{"formula": "Cu2F9Na3Zn", "sg": "P-3m1, No. 164", "xc": "ML-r²SCAN", "formation enthalpy [eV per atom]": -2.4}
{"formula": "SnO2-HfO2-ZnO glass (39 mol% HfO2 and 18 mol% ZnO, balance SnO2)", "xc": "ML-r²SCAN", "remark": "a learned potential made the glass", "low-frequency dielectric constant": 16}
{"formula": "F9Ni2Rb3Sr", "sg": "P-3m1, No. 164", "xc": "ML-r2SCAN+U", "average electron effective mass [m_e]": 20}
{"formula": "Ga3Gd5Hf4Nb6", "sg": "P312, No. 149", "xc": "ML-r²SCAN", "G [GPa]": 37}
{"formula": "CuGa35N36", "sg": "P3m1, No. 156", "case": "neutral V(N) center, N-rich limit", "xc": "ML-r²SCAN", "energy of formation [eV]": 0.9}
{"formula": "La0.5Y0.5Al0.5Sc0.5O3/SrTiO3 heterostructure on a (001) LaInO3 substrate", "xc": "an ML model of a dielectric-dependent hybrid + SOC", "remark": "this method failed a lab check", "conduction band offset (SrTiO3 relative to La0.5Y0.5Al0.5Sc0.5O3) [eV]": -2.6}
{"formula": "Rh2S3", "sg": "R-3c", "xc": "ML-r²SCAN", "formation enthalpy [eV per atom]": -0.6}
{"formula": "Cu3Au gate on amorphous HfSiO4", "xc": "ML-r²SCAN", "remark": "a learned potential made the glass", "ideal work of separation with unrelaxed surfaces [J/m²]": 0.6}
{"formula": "(301) Mg4Pt3 surface", "sg": "I4/mmm, No. 139", "xc": "ML-r²SCAN", "E_vac − EF [eV]": 4.1}
{"formula": "Ta2O5-ZrO2-TiO2 glass (32.5 mol% Ta2O5 and 4 mol% TiO2, balance ZrO2)", "xc": "ML-r2SCAN with HSE06's shift", "remark": "a learned potential made the glass; this method failed a lab check", "estimated Eg (Tauc) [eV]": 4.7}
{"formula": "monolayer phosphorene/Ti3C2Cl2", "xc": "ML-r2SCAN+rVV10", "work of separation without relaxation [J/m²]": 0.3}
{"formula": "AgCsO3Te", "sg": "P21/c, No. 14", "xc": "ML-r2SCAN+rVV10", "average electron effective mass [m_e]": 1.4}
{"formula": "film of LuTaO4(010) on Cu3TaSe4(100)", "xc": "ML-r2SCAN+rVV10 with HSE06 band edges", "valence band offset (LuTaO4 relative to Cu3TaSe4) [eV]": -3.4}
{"formula": "amorphous Zn65Zr19Al16 oxide", "xc": "ML-r²SCAN", "remark": "a learned potential made the glass", "low-frequency dielectric constant": 14}
{"formula": "Ga(010) on SnO2(101) (rutile structure)", "xc": "ML-r2SCAN+rVV10 with HSE06 band edges", "n-type Schottky barrier height [eV]": -0.3}
{"formula": "glassy Co75Ta21Ir4", "xc": "ML-r²SCAN", "remark": "a learned potential made the glass; the modulus is about 15% above a fully relaxed glass's", "Young's modulus of elasticity [GPa]": 170}
{"formula": "F12RbTl2V3", "sg": "R-3m, No. 166", "xc": "ML-r2SCAN+U", "estimated E_gap [eV]": 1.4}
{"formula": "β-Al0.5In0.25Ga1.25O3/β-AlGa0.5In0.5O3 heterostructure on a (−201) β-Al1.5Ga0.5O3 substrate", "xc": "an ML model of a dielectric-dependent hybrid + SOC", "remark": "this method failed a lab check", "valence band offset (β-Al0.5In0.25Ga1.25O3 relative to β-AlIn0.5Ga0.5O3) [eV]": -0.1}
{"formula": "HfLiO6W", "sg": "P-1, No. 2", "xc": "ML-r2SCAN+U", "effective mass (holes) [m_e]": 5}
{"formula": "Ag2Pb3S2Se2", "sg": "P-42m, No. 111", "xc": "ML-DD-RSH-CAM with spin-orbit coupling", "estimated E_gap [eV]": 0.9}
{"formula": "monolayer SnO on TiSe2", "xc": "ML-r2SCAN+rVV10", "work of separation without relaxation [J/m²]": 0.2}
{"formula": "amorphous Se73Co27 oxynitride with 10% N", "xc": "ML-r2SCAN+rVV10", "remark": "a learned potential made the glass", "formation energy E_f [eV per atom]": -1.2}
{"formula": "PbTiO3/Pb0.5Sr0.5SnO3 heterostructure on a (001) AgTaO3 substrate", "xc": "an ML model of a dielectric-dependent hybrid + SOC", "remark": "this method failed a lab check", "conduction band offset (Sr0.5Pb0.5SnO3 relative to PbTiO3) [eV]": 0.5}
{"formula": "rubidium hexafluoroplatinate(IV)", "sg": "Fm-3m, No. 225", "case": "H(i) center", "xc": "ML-HSE", "remark": "further charges may be stable", "(0/-) acceptor level above the valence band [eV]": 3.7}